Estimates, from a fitted model

For each compound: ML-estimated high-frequency dielectric constant; ML-estimated melting point [K]
SnV4Se8: 14 1400
Cr1 Mo2 O8 Te1 (Cmmm, no. 65): 5.0 1100
MnBi0.17As1.83S4: 8 820
F9 Rb3 Ru2 (P6_3/mmc, no. 194): 2.5 910
Ba4YGe2F19: 2.2 1100
Rh0.469V0.201S2: 9 1000
GaNO4: 2.5 700
Tl9GdO6 (I4/m): 8 950
Fe4 P12 Tm1: 20 1600
I3 Ir1: 7.2 830
Ag2 Br7 Cs2 Na3: 2.9 680
MgAs2: 9 1000
B2 Se3: 5.7 760
Ba2Co12Mg2O22: 5.5 1600
MnBi2Se5: 15 990
I2 Se1: 9 410
Ge2 In2 Se1 Te4: 18 850
Co1 F1: 3.3 1400
Na3VPtSe4S2: 6.6 890
Au2 S3: 9 760
B1 In1 P2: 10 1400
GeSb4Se4: 30 810
Co1 Mn5 O8: 5.2 1700
Ba1 Na4 P2: 6.8 1100